ML estimates for known or invented materials.

At the ML-DFT (PBEsol) level, K₂Co₃Sn₁₃ (Pmma, No. 51) shows a Young's modulus of 65 GPa.